According to ML-r2SCAN with HSE06 band edges, a film of InP₃ on AlGaN₂(0001) (remark: this method failed a lab check) has a Schottky barrier to the conduction band of 1.28 eV.